Values estimated by a neural network for known or invented materials:

ML-r2SCAN+rVV10 gives ScIn3Se6 (space group R3) a mean lattice thermal conductivity with one isotope of each element at 300 K by the Boltzmann equation in r2SCAN of 1.69 W/(m K).
ML-DFT-r2SCAN gives Sc2Pt2S7 (space group Fd-3m) (temperature: 300 K) an isotopically pure lattice thermal conductivity of 8.6 W/(m K).
ML-DFT-r2SCAN predicts that Ba2Mg(BO3)2 (space group C2/m) (temperature: 300 K) has an isotopically pure lattice thermal conductivity of 3.7 W/(m K).
ML-r2SCAN+U gives Ga12Fe3NiO28 (space group Ama2) (temperature: 300 K) an isotopically pure lattice thermal conductivity of 5.4 W/(m K).
ML-r2SCAN+rVV10 predicts that Be2In2Te5As4 (space group R-3) (temperature: 300) has a mean lattice thermal conductivity with one isotope of each element at 300 K by the Boltzmann equation in r2SCAN of 2.45 W/(m K).
ML-r2SCAN+rVV10 gives Mg4Te3O (space group Pmm2) (temperature: 300 K) an isotopically pure lattice thermal conductivity of 4.9 W/(m K).
ML-DFT-r2SCAN predicts that LaPaO4 (space group R-3m) (temperature: 300) has a mean lattice thermal conductivity with one isotope of each element at 300 K by the Boltzmann equation in r2SCAN of 8.7 W/(m K).
ML-DFT-r2SCAN predicts that La2RuH6 (space group Imm2) (temperature: 300 K) has an isotopically pure lattice thermal conductivity of 9.5 W/(m K).
ML-DFT-r2SCAN predicts that Cs2PdF7 (space group Pmc21) (temperature: 300 K) has an isotopically pure lattice thermal conductivity of 0.53 W/(m K).
ML-DFT-r2SCAN gives SrZnSb2O7 (space group P21/c) a mean lattice thermal conductivity with one isotope of each element at 300 K by the Boltzmann equation in r2SCAN of 4.8 W/(m K).
ML-r2SCAN+U predicts that CoMgTa4O12 (space group Cmmm) (temperature: 300 K) has an isotopically pure lattice thermal conductivity of 5.8 W/(m K).
ML-r2SCAN+rVV10 gives Rb2EuCl4 (space group I4/mmm) (temperature: 300 K) an isotopically pure lattice thermal conductivity of 0.64 W/(m K).
ML-r2SCAN+rVV10 predicts that Rb2CdP2Se6 (space group P21/c) has a mean lattice thermal conductivity with one isotope of each element at 300 K by the Boltzmann equation in r2SCAN of 0.46 W/(m K).
ML-DFT-r2SCAN predicts that sodium permanganate (NaMnO4) (space group Cmcm) (temperature: 300 K) has an isotopically pure lattice thermal conductivity of 1.46 W/(m K).
ML-DFT-r2SCAN gives Mg3B6C8 (space group P21/c) (temperature: 300) a mean lattice thermal conductivity with one isotope of each element at 300 K by the Boltzmann equation in r2SCAN of 25.4 W/(m K).
ML-DFT-r2SCAN gives Nb4Na2Te7 (space group P21/c) (at 300 K) an isotopically pure lattice thermal conductivity of 1.28 W/(m K).